Approximate values from a learned model for real and hypothetical materials:

formula & space group & theory & second-order elastic constant C33 [GPa] \\
\hline
AlAu4Ca2Ge3 & P-4m2 & ML-r2SCAN meta-GGA & 130 \\
Ga4Pd3SnTe2 & P-4m2 & ML-r2SCAN meta-GGA & 107 \\
LaScTe4Y2 & P2/m & ML-r2SCAN meta-GGA & 82 \\
AgAs2Hf6 & P-62m & ML-r2SCAN meta-GGA & 185 \\